Approximate values from a learned model for materials that may not exist:

* Y7Co4Si3Ge (space group C2/m): ML-PBEsol estimated band gap 0.00 eV
* Ge0.71875Si0.28125/Ge0.53125Si0.46875 interface, strained to GaAs (001): ML-HSE06 + spin-orbit coupling (remark: this method failed a lab check) conduction band offset of Si0.46875Ge0.53125 with respect to Si0.28125Ge0.71875 -0.18 eV
* Cd4BeO5 (space group P1): ML-r²SCAN hole effective mass m_p* 2.04 m₀
* KIn3S5 (space group C2/m), (31-5) slab: ML-r²SCAN surface energy σ 0.37 J/m^2
* HfS2 (space group P-3m1), Y on Hf's site: ML-r2SCAN+rVV10 with HSE06 band edges (remark: further charges may be stable) E(-1/0) - E_VBM 0.01 eV
* SrZnO2 (space group Pnma), interstitial O, in the growth that favours it most: ML-r2SCAN with HSE06 band edges (remark: further charges may be stable) formation energy with the Fermi level at midgap 1.88 eV
* SnGe2Mo3O15 (space group P42/mmc): ML-r²SCAN electronic part of the relative permittivity (ε_el) 4.13
* 4H-structured SiC (11−20)–Rh (001) interface: ML-r2SCAN+rVV10 with HSE06 band edges Schottky barrier to the conduction band 1.79 eV
* AgZnRhF6 (space group Cc): ML-r2SCAN+U estimated band gap 2.00 eV
* Pd13Zn3 (space group I4/mmm), (116) slab: ML-RPBE RPBE E_ad(CH3) 0.92 eV
* Ti2VP3O14 (space group P-4m2): ML-r2SCAN+U electron band mass 5.2 m₀
* Ag3AsS2O2 (space group P1): ML-r2SCAN+rVV10, quasi-harmonic to first order α_V/3 at 300 K (r2SCAN) 13.8 ppm/°C
* Y3TiAgS7 (space group P63): ML-HSE06 electronic part of the relative permittivity (ε_el) 7.50
* GdIn3B2 (space group P6/mmm), (10-11) surface: ML-PBEsol surface energy σ 0.74 J/m^2
* Y2MgTe4 (space group Imma): ML-GW (G₀W₀@r2SCAN) estimated band gap 1.81 eV
* SrSeF6 (space group P1): ML-r²SCAN estimated band gap 5.34 eV
* Sn3(P2O7)2 (space group P21/c), (10-2) slab, from the bulk band edges: ML-HSE06 E_vac − E_VBM 7.66 eV
* Sr2LiScO6 (space group C2/m): ML-HSE06 estimated band gap 4.23 eV
* Ni3AlSi2 (space group P6/mmm): ML-HSE06 estimated band gap 0.00 eV
* Mn4GeSe8 (space group F-43m): ML-r²SCAN plasma frequency 2.28 eV
* Ir2Pd (space group P63/mmc), (10-11) surface: ML-r²SCAN work function φ 5.22 eV
* Mo-terminated MoC (0001)–Ag (001) interface: ML-r2SCAN+rVV10 (remark: this method failed a lab check) interfacial cleavage energy 2.91 J/m^2
* La2Ni4Ge3Al (space group Aem2): ML-r²SCAN modulus of rigidity (G) 51 GPa
* amorphous SiGeZnOx (Si:Ge:Zn = 48:26:26): ML-r2SCAN+rVV10 (remark: a learned potential made the glass) tensile modulus 60 GPa
* Bi0.5Y0.5InO3/SrSnO3 interface, strained to SrTiO3 (001): an ML model of a dielectric-dependent hybrid + spin-orbit coupling (remark: this method failed a lab check) conduction band offset of SrSnO3 with respect to Y0.5Bi0.5InO3 -1.17 eV
* Cs5Br4I (space group Immm): ML-r2SCAN+rVV10 hole effective mass m_p* 2.99 m₀
* AlGaN2 (000-1)/ZrVSi interface: ML-r²SCAN interfacial energy 0.38 J/m^2
* Hf5MnSn3 (space group P63/mcm), (10-10) slab: ML-RPBE DFT (RPBE) adsorption energy for O* -2.70 eV
* WSi2 (110)/monolayer ZrNCl: ML-r2SCAN+rVV10 with HSE06 band edges (remark: this method failed a lab check) Schottky barrier to the conduction band 0.14 eV
* Mn2(SO4)3 (space group R-3): ML-r2SCAN+U hole effective mass m_p* 13.7 m₀
* Y2OS2 (space group P21/c), S on O's site, in the growth that favours it most: ML-r2SCAN with HSE06 band edges (remark: further charges may be stable) formation energy with the Fermi level at midgap 1.69 eV
* CuTi2O2(VO4)2 (space group P21/c), at 300 K: ML-r²SCAN lattice contribution to thermal conductivity in the isotopically pure limit 3.3 W/(m K)